Estimates for ideal, clean interfaces

ML-predicted r²SCAN+rVV10 run on trigonal Mg3Nb6O11 (0001)/hexagonal Ba4Ta2O9 (0001) stack finished: work of separation (WoS) = 1.6 J/m^2
ML-predicted r²SCAN+rVV10 run on rhombohedral Bi2Te3 (0001)/monoclinic Cu2SiS3 (010) stack finished: work of separation (WoS) = 0.3 J/m^2